Al₅Au₁₃ (space group C2/m) by ML-DFT (r2SCAN) → predicted energy gap 0.00 eV
Te₇O₆F₃₀ (space group R3̄), zirconium substitutional on tellurium (Zr_{Te}) by an ML model of the study of a defect (r²SCAN+rVV10, against HSE06's band edges, with one trapped carrier's self-interaction removed) (remark: further charges may be stable) → defect formation energy at mid-gap under the most favorable growth conditions 3.05 eV